We used a machine-learned model to estimate what the named method would give for every value below; these are not calculations or measurements. Some random noise has been added.

The ML-predicted r2SCAN+rVV10 functional places the relaxed work of separation (cost per unit area of detaching the film, with the impurity on the more favourable face) for an overlayer of Hf (0001) on polar orthorhombic hafnia-structured ZrO2 (210) with Cl at 9.5 atoms per nm² at the buried interface (remark: this method failed a lab check: a work of adhesion's change between two substrates) at about 0.3 J/m².
The predicted separation energy per unit area (after relaxation, impurity kept on the side that minimizes the energy) for an overlayer of NiAl (110) on WSi-terminated W5Si3 (110) with F at 0.58 monolayer coverage at the buried interface (remark: not checked against measurements), using ML-predicted r²SCAN, is 0.2 J/m².
The ML-predicted r2SCAN+rVV10 number for the relaxed work of separation of the Rh (111)-on-TiSi (110) interface carrying O at 8.1 atoms per nm² (remark: this method has passed no lab check, and failed one on pairs that react) is about 3.1 J/m².
With ML-predicted r2SCAN+rVV10, the film-substrate work of separation (including relaxation, with the impurity remaining on the surface where it is more stable) for the Ag (111)/Nb2O5 (111) interface with a sheet density of 7.9e14 B atoms per cm² (remark: this method failed a lab check: a work of adhesion's change between two substrates) is about 1.0 J/m².
What does ML-predicted r²SCAN give for the relaxed film-substrate work of separation of the Sb (0001)/Sr2TiO4 (001) stack with F at 1 monolayer coverage between the layers (remark: not checked against measurements)? 0.5 J/m².
Note that the ML-predicted r²SCAN work of separation for the Ag (001)/SrMoO3 (110) interface after the addition of O at a dose of 2.3e14 cm^-2 (remark: not checked against measurements) is about 0.26 J/m².
ML-predicted r2SCAN+rVV10 predicts the relaxed work of separation (impurity left on the energetically preferred surface) for O-terminated PdCoO2 (0001) coated with Rh (001), with 8.5 atoms of C per square nanometre at the boundary (remark: this method has passed no lab check, and failed one on pairs that react) to be about 2.44 J/m².
The predicted relaxed interfacial work of separation for the Cu (111)-on-Al-terminated Nb2AlC (0001) interface carrying an amount of F equivalent to 0.62 ML (remark: not checked against measurements), using ML-predicted r²SCAN, is about 0.3 J/m².
The ML-predicted r²SCAN number for the relaxed work of separation (cost per unit area of detaching the film, with the impurity on the more favourable face) of W (110)/V-terminated V3Si (001) with an amount of O equivalent to 1/2 ML between film and substrate (remark: not checked against measurements) is about 2.56 J/m².
In ML-predicted r2SCAN+rVV10, the relaxed work of separation (cost per unit area of detaching the film, with the impurity on the more favourable face) associated with a film of TiAl (101) on baddeleyite-structured HfO2 (111) with 1/4 ML of B at the interface (remark: this method failed a lab check: a work of adhesion's change between two substrates) is about 1.4 J/m².
